Values estimated by a neural network for known or invented materials (not calculations).

With ML-DFT (r2SCAN), we obtain for N10 Sc5 Ta3 in C2/m, No. 12 a bulk modulus B of 201 GPa.

With an ML model of a dielectric-dependent hybrid + SOC, we obtain for the interface of β-Al₀.₇₅In₀.₅Ga₀.₇₅O₃ with β-(AlₓGa₁₋ₓ)₂O₃ (x = 0.25) on β-AlGaO₃(−201) (remark: this method failed a lab check) a valence band offset Ev(first layer) − Ev(second layer) of 0.4 eV.

With ML-hybrid DFT (HSE06), we obtain for Br_Se in Bi2 Ca2 Se5 in P-3m1, No. 164 (remark: further charges may be stable) an ε(0/-1) − Ev of 1.6 eV.

Calculations on the cubic Ca₃SnO(110)/tetragonal AlGaAs₂(112) [zincblende (110)] heterointerface with ML-r2SCAN+rVV10 with HSE06 band edges yield a valence band offset Ev(film) − Ev(substrate) of 1.4 eV.

Calculations on Ca2ScTaSi2O10 in P-1 with ML-PBE0 (remark: without LO-TO splitting) yield a maximum zone-center phonon frequency (no LO-TO splitting) of 1016 1/cm.

With an ML model of a dielectric-dependent hybrid + SOC, we obtain for the interface of Ba₀.₅Ca₀.₅Zr₀.₇₅Ge₀.₂₅O₃ with SrZrO₃ on KNbO₃(001) (remark: this method failed a lab check) a conduction band offset Ec(second layer) − Ec(first layer) of 0.0 eV.

With ML-hybrid DFT (HSE06), we obtain for the (100) surface of Be2Si2C3 in I-4m2 (from the bulk band edges) an ionization potential (IP) of 5.7 eV.

Calculations on amorphous Al65Si27Hf8 oxide with ML-r2SCAN+rVV10 (remark: a learned potential made the glass) yield a formation energy relative to the pure elements of -3.2 eV atom⁻¹.

With ML-r2SCAN and r2SCAN+rVV10, we obtain for Hg2 P2 Se6 in C2/c, No. 15 a static dielectric constant κ of 15.

With ML-DFT (r2SCAN), we obtain for ordered Co₂Se₀.₂₅S₀.₇₅ in Pnnm, No. 58 (remark: without LO-TO splitting) a maximum zone-center phonon frequency (no LO-TO splitting) of 405 1/cm.

With ML-DFT (r2SCAN), we obtain for Ag12 Ba4 In4 Sr2 Ta11 in P4mm, No. 99 an unscreened plasma frequency of 2.8 eV.

With ML-DFT (r2SCAN), we obtain for I1 Na1 O4 in I4₁/a, No. 88 a static dielectric constant κ of 8.

With ML-DFT (r2SCAN), we obtain for Cd in Pt at 650 K a ΔG_seg (bulk → GB) of -0.2 eV.

Calculations on Cd2 Fe1 K3 O6 in C2/m, No. 12 with ML-r2SCAN+U yield an E_f of -1.4 eV atom⁻¹.

With ML-r2SCAN+rVV10 with HSE06 band edges, we obtain for the orthorhombic Bi₂TeO₆(010)/monoclinic As₂Te₃(001) heterointerface a valence band offset Ev(film) − Ev(substrate) of -2.3 eV.

With ML-r2SCAN with HSE06 band edges, we obtain for a Nb₃Pt contact to Si(001), with Ga segregated at the interface (remark: this method failed a lab check) an n-SBH of 0.5 eV.